# Machine-learning estimates for known or invented materials (not calculations)

Formula  Symmetry  Case  Method  Remark  Result
BaV$_2$O$_6$  C2/m  at 300 kelvin  ML-r2SCAN+rVV10  -  lattice thermal conductivity without isotope scattering 2.32 W/mK
Na2Er2O(BO3)2  P21/c  (111) surface  ML-DFT (r2SCAN)  4f levels left out  VBM depth below vacuum 5.22 eV